La<sub>2</sub>Ta<sub>6</sub>GaGe<sub>12</sub>N<sub>2</sub> [P1] | ML-r²SCAN | CIELAB lightness 76
VOH<sub>2</sub> [C2] | ML-r2SCAN+U | E(next same-spin CB) − E(lowest CB) 0.3 eV
LaLuTe<sub>3</sub> [Fddd] | ML-r2SCAN+rVV10 and r2SCAN | frequency of the strongest IR mode 117 cm^-1
Si<sub>3</sub>Te<sub>4</sub> [C2/m] | ML-r2SCAN+rVV10 | total magnetic moment per atom 0.00 Bohr magnetons per atom
MgBe<sub>2</sub>PtSe<sub>2</sub>S<sub>2</sub> [Pna2<sub>1</sub>] | ML-r2SCAN+rVV10 | estimated lowest direct bandgap 1.6 eV
InNb<sub>6</sub>Te<sub>3</sub>Se<sub>5</sub> [P-6] | ML-r2SCAN+rVV10 | volume 22 Å³ per atom
BaCa2Al6Si6 [I41md] | ML-r²SCAN | longitudinal sound velocity v<sub>L</sub> 6.2 km/s
VPdCuZn [P4mm] | ML-r²SCAN | bulk-to-shear modulus ratio 2.5